Estimated by a model fitted to DFT

crystal  space group  system  theory  binding energy of the +2 complex [eV]
InGaZnO4  P2/m  nearest-neighbor pair of antimony replacing an indium atom and magnesium substituting for zinc, an ordered alloy  ML-HSE06  0